Values estimated by a neural network (not calculations):

We ran ML-DFT (r2SCAN) on Ni3Ru on amorphous SiO2 (remark: a learned potential made the glass; this method failed a lab check) and found that its effective work function is 4.33 eV.
We ran ML-r2SCAN+U on a learned potential's paths on In hopping between interstitial positions in Mn2In2O7 (space group Fd-3m) (ion charge: 3, path: the easiest) and found that its Em is 1.38 eV.
We ran ML-DFT (PBEsol) on Hf2ThFe12Cu6Si21 (space group Amm2) and found that its resistivity ρ at 300 K is 80 μΩ-cm.
We ran ML-r2SCAN+rVV10 on AgBi2SbS5 (space group Cmc2_1) and found that its effective mass of a hole (m*h) is 0.85 mₑ.
We ran ML-r2SCAN+rVV10 on melt-quenched amorphous (Ta2O5)0.47(Bi2O3)0.33(Al2O3)0.13(Nb2O5)0.07 (remark: a learned potential made the glass) and found that its Young's modulus E is 74 GPa.
We ran ML-r2SCAN+rVV10 on Mg2Li2Bi3 (space group C2/m) and found that its predicted Eg is 0.00 eV.
We ran ML-DFT (r2SCAN) on Na4(OH)3Br (space group P2_1/m) and found that its static relative permittivity is 5.91.
We ran ML-r2SCAN+rVV10 on the (023) surface of Cs5ThF9 (space group Cmc2_1) and found that its surface energy σ is 0.31 J/m2.
We ran ML-r2SCAN with hybrid band edges on a-Ge0.7Hf0.3O1.71N0.19 deposited on Si (remark: a learned potential made the glass; this method failed a lab check) and found that its electron tunneling barrier is 0.72 eV.
When the interface of Hg0.25Cd0.6875Mg0.0625Te with Cd0.875Mg0.125Se0.25Te0.75, pseudomorphic on GaSb(001) is calculated with ML-HSE06 with spin–orbit coupling (remark: this method failed a lab check), the conduction band offset Ec(Cd0.875Mg0.125Se0.25Te0.75) − Ec(Hg0.25Cd0.6875Mg0.0625Te) is 0.13 eV.
We ran ML-DFT (r2SCAN) on Ti10C2N3 (space group P2/c) and found that its rigidity modulus is 109 GPa.
We ran ML-r2SCAN+rVV10 with HSE06 band edges on ZnGeO3(0001) [R-3] deposited on ZrO2(111) [Fm-3m] and found that its valence band offset Ev(ZnGeO3) − Ev(ZrO2) is 0.70 eV.
We ran ML-hybrid DFT (HSE06) on RbAuUTeSe2 (space group P1) and found that its predicted Eg is 1.53 eV.
We ran ML-DFT (r2SCAN) on AcAlO3 (space group Pm-3m) (remark: without LO-TO splitting) and found that its top zone-centre optical mode is 593 1/cm.
When melt-quenched amorphous (GeO2)0.613(Nb2O5)0.156(CaO)0.231 is calculated with ML-r2SCAN+rVV10 (remark: a learned potential made the glass), the density (d) is 4.09 g/cm^3.
We ran ML-hybrid DFT (HSE06) on melt-quenched amorphous Ge11As12Te45S32 (at.%) (remark: a learned potential made the glass) and found that its predicted band gap excluding tail states is 1.70 eV.
When HgPo(110) [Fm-3m] covered by Y2SiO5(20-1) [C2/c] is calculated with ML-r2SCAN+rVV10 (remark: this method failed a lab check), the work of separation is 0.65 J/m2.
When La3Cr5SiO14 (space group P3) is calculated with ML-DFT (r2SCAN) (remark: without LO-TO splitting), the top zone-centre optical mode is 854 1/cm.
We ran ML-r2SCAN with HSE06 band edges on the Sc5Pb3/diamond(111) interface (remark: this method failed a lab check) and found that its electron injection barrier is 4.02 eV.
We ran ML-DFT (r2SCAN) on Li4Cr4SeO16 (space group Cm) and found that its ΔEf is -1.83 eV atom⁻¹.
When LaMg3(111) [Fm-3m] deposited on MgO(100) [Fm-3m] is calculated with ML-r2SCAN+rVV10 with HSE06 band edges (remark: this method failed a lab check), the electron injection barrier is 1.99 eV.
When the (31-3) surface of Ca6Mg2Cu8AsP (space group C2/m) is calculated with ML-RPBE, the RPBE adsorption energy of H is -0.50 eV.
When K4Sr8Sn5V7O36 (space group I-4m2) is calculated with ML-DFT (r2SCAN), the predicted Eg is 0.00 eV.
We ran ML-DFT (r2SCAN) on amorphous Ti66Se34 oxide (remark: a learned potential made the glass) and found that its formation energy E_f is -2.33 eV atom⁻¹.
When Zn2Cu3O8 (space group P1) is calculated with ML-hybrid DFT (HSE06), the ε∞ is 7.76.
When a HfN(100) contact to 1L-ZrSe2 is calculated with ML-r2SCAN+rVV10 with HSE06 band edges (remark: this method failed a lab check), the electron injection barrier is 0.21 eV.
We ran ML-DFT (r2SCAN) on the (101) surface of W2Co7 (space group Fmmm) and found that its work function is 4.61 eV.
We ran ML-r2SCAN+rVV10 on P42/mnm TaO2(100) on P6/mmm YB2(10-10) (remark: this method failed a lab check) and found that its work of separation is 2.77 J/m2.
When the (10-2) surface of LiAsP2O7 (space group C2) (from the bulk band edges) is calculated with ML-DFT (r2SCAN), the ionisation energy is 7.88 eV.
When the interface of Ba0.5Sr0.5TiO3 with KNb0.5Sb0.5O3, pseudomorphic on KTaO3(001) is calculated with an ML model of a dielectric-dependent hybrid with spin–orbit coupling (remark: this method failed a lab check), the valence band offset Ev(Ba0.5Sr0.5TiO3) − Ev(KNb0.5Sb0.5O3) is 0.63 eV.
We ran ML-DFT (r2SCAN) on the LaSn3/O-terminated diamond(100) interface and found that its interfacial energy is -3.61 J/m2.
When the LiTaO3(11−20) (lithium niobate structure)/Pt(001) interface is calculated with ML-r2SCAN+rVV10 (remark: this method failed a lab check), the work of separation is 1.40 J/m2.